Estimates, from a fitted model

For each compound: ML-estimated modulus of elasticity [GPa]; ML-estimated linear thermal expansion coefficient [10⁻⁶ K⁻¹]; ML-estimated thermal conductivity λ [W/(m K)]
Fe0.929Nd0.071O, 144 11.5 3.6
Ti0.65Ta0.11V0.2328S0.0072C, 468 8.0 20
CdMgP2O7, 125 7.2 2.8
Zr2NbAsS9, 45.7 12.5 1.6
CoOs (Pm-3m, #221), 365 7.2 69
CaCoHN2, 107 13.3 4.7
SbH (Cccm, #66), 22.7 25.1 7.9
YCd2Ni, 88 16.0 25
Ta0.98Ti0.98V0.04C1.6Si0.4, 377 8.0 19
Ti0.14Ta0.86C, 530 7.1 38
Eu2NbNi3, 91 13.3 8
Gd2Mn3Ag9P7, 95 16.4 1.1
LiTlSi, 79 16.7 4.7
Ti2C, 202 6.8 35
Si2V2O, 226 9.8 9
RbAgC2N2, 16.6 24.9 1.2
Ti0.48Ta0.52C, 528 7.3 42
Nd2Ge2O7, 148 8.2 2.2
Sm2Rh, 42.2 13.7 5.3
Mn3Ru0.25Rh0.75N0.75, 214 12.6 10
BaPr2Sm2O7, 150 10.9 1.6
B2Te3, 37.6 14.4 6.7
Ca2LiCoSn2 (Pnma, #62), 71 17.6 1.4
MnSeCu2, 68 17.1 7.7
PtNi4Ge5, 164 13.7 27
Zr12Sb2O13, 209 8.9 6.6
Rh2NiB2, 249 10.4 19
La4Cu9, 47.6 15.0 21
Er0.667Yb0.647Eu0.02Lu0.667Si2O7, 191 3.4 4.3
Ti2Co2Sn3, 169 12.0 2.8
Re0.3W0.7O3, 195 4.4 5.0
H12Zr6ON2, 152 13.1 13